Machine-learning estimates, not calculations

formula & case & theory & pair binding energy for As$_\text{N}^{••}$ + Sn$_\text{B}^{•}$ ⇌ (As$_\text{N}$-Sn$_\text{B}$)$^{•••}$ (> 0 is attractive) [eV] \\
\hline
zinc blende boron nitride & substitutional tin impurity at the boron site complexed with a substitutional arsenic impurity at the nitrogen site & estimated HSE & -1.11 \\